A fitted model's guesses for real and hypothetical materials:

We ran ML-r²SCAN on La2ThS5 in Pnma and found that its static dielectric constant is 19.3.

When HgYIO<sub>6</sub> in P312, no. 149 is calculated with ML-PBEsol+U, the static dielectric constant is 14.8.

We ran ML-r²SCAN on Ga<sub>2</sub>CS in I-42d, no. 122 and found that its static dielectric constant is 12.1.

When PuInBa<sub>2</sub>S<sub>6</sub> in P2<sub>1</sub>/c, no. 14 is calculated with ML-r2SCAN, with PBEsol+U's ε∞, the static dielectric constant is 22.4.

We ran ML-r2SCANh on ZnNiO<sub>2</sub> in R-3m, no. 166 and found that its static dielectric constant is 15.6.

When La<sub>2</sub>I<sub>5</sub> in P2<sub>1</sub>/m, no. 11 is calculated with ML-r2SCAN+rVV10 and PBEsol, the static dielectric constant is 11.7.

We ran ML-r2SCAN+U and HSE06 on MnLi<sub>2</sub>F<sub>6</sub> in P-3m1, no. 164 and found that its static dielectric constant is 7.4.

When Fe<sub>2</sub>InLiNa<sub>2</sub>S<sub>6</sub> in I-4, no. 82 is calculated with ML-r2SCAN+rVV10, the static dielectric constant is 9.0.

We ran ML-r2SCAN and r2SCAN+rVV10 on Al<sub>6</sub>TiSc<sub>2</sub>Y<sub>2</sub>Te<sub>16</sub> in C2/m, no. 12 and found that its static dielectric constant is 11.3.

We ran ML-r²SCAN on Fe<sub>4</sub>Ti<sub>4</sub>MgBaO<sub>18</sub> in Pmmn, no. 59 and found that its static dielectric constant is 29.0.

When Ta<sub>2</sub>La<sub>2</sub>MgN<sub>6</sub> in Cm, no. 8 is calculated with ML-r²SCAN, the static dielectric constant is 67.

We ran ML-r2SCAN+U and PBEsol+U on Mo<sub>4</sub>Tl<sub>2</sub>O<sub>13</sub> in P6<sub>3</sub>, no. 173 and found that its static dielectric constant is 21.0.

When La<sub>4</sub>H<sub>6</sub>O<sub>7</sub>Sr in P2<sub>1</sub>, no. 4 is calculated with ML-r2SCAN and r2SCAN+rVV10, the static dielectric constant is 16.4.

When Ta2Sb4O11 in P-1 is calculated with ML-r²SCAN, the static dielectric constant is 37.7.

We ran ML-r²SCAN on the praseodymium yttrium selenide PrY₃Se₆ in No. 166 and found that its static dielectric constant is 15.0.

We ran ML-r2SCAN+U and HSE06 on MnSnWO6 in P321 and found that its static dielectric constant is 18.4.

When TmBiPo3 in R3m is calculated with ML-r2SCAN and r2SCAN+rVV10, the static dielectric constant is 39.1.

When Ra2FeZnO4 in P4/nmm is calculated with ML-r2SCAN+U, with HSE06's ε∞, the static dielectric constant is 17.7.

We ran ML-r²SCAN on Cs7Ta(SeO4)6 in R-3 and found that its static dielectric constant is 7.1.

We ran ML-r²SCAN on ZrMg<sub>4</sub>Hf<sub>3</sub>B<sub>8</sub>O<sub>24</sub> in Pmma, no. 51 and found that its static dielectric constant is 10.1.

We ran ML-HSEsol on MgHgSi<sub>2</sub>P<sub>4</sub> in I-4, no. 82 and found that its static dielectric constant is 11.8.

When W2SeS3 in Pm is calculated with ML-r2SCAN and r2SCAN+rVV10, the static dielectric constant is 11.2.

We ran ML-r2SCAN+U on VMgNiO<sub>4</sub> in C2/m, no. 12 and found that its static dielectric constant is 12.9.

When La<sub>2</sub>Li<sub>5</sub>Rb<sub>5</sub>O<sub>8</sub> in P3<sub>1</sub>21, no. 152 is calculated with ML-r²SCAN, the static dielectric constant is 14.0.